compound & functional & remark & Young's modulus [GPa] \\
\hline
melt-quenched amorphous Zr0.39Ca0.28Hf0.2Cu0.13 & ML-r2SCAN & a learned potential made the glass; the modulus is about 15% above a fully relaxed glass's & 40.1 \\
amorphous In72Zn15Ga8Sn5 oxide & ML-r2SCAN+rVV10 & a learned potential made the glass & 109 \\
amorphous Ti80Na12Bi8 oxide & ML-r2SCAN+rVV10 & a learned potential made the glass & 104 \\
glassy Se0.75Ge0.19Si0.06 & ML-r2SCAN+rVV10 & a learned potential made the glass & 12.7 \\
glassy silicon zirconium oxynitride (Si0.63Zr0.37O1.66N0.226) & ML-r2SCAN+rVV10 & a learned potential made the glass & 94 \\
amorphous In80Na14S6 oxide & ML-r2SCAN+rVV10 & a learned potential made the glass & 93 \\
glassy Sr0.6Ge0.4O1.4 & ML-r2SCAN+rVV10 & a learned potential made the glass & 58 \\
glassy Ge0.83Ga0.17Ox & ML-r2SCAN+rVV10 & a learned potential made the glass & 46.8 \\
glassy Sb0.45Se0.32Ba0.23 & ML-r2SCAN+rVV10 & a learned potential made the glass & 27.7 \\
glassy Se0.64S0.16Ga0.12Te0.08 & ML-r2SCAN+rVV10 & a learned potential made the glass & 16.4 \\
glassy Hf0.61Ta0.29Zr0.07Al0.03O2.13 & ML-r2SCAN+rVV10 & a learned potential made the glass & 133 \\
amorphous Zn76Se24 oxide & ML-r2SCAN+rVV10 & a learned potential made the glass & 73 \\